Surrogate-model predictions

baddeleyite-type HfO2, Re atom occupying a Hf lattice site adjacent to a Ca atom occupying a Hf lattice site by ML-predicted HSE06 hybrid DFT (remark: shallow levels aren't counted) -> transition level above valence band (-1/-2) 4.2 eV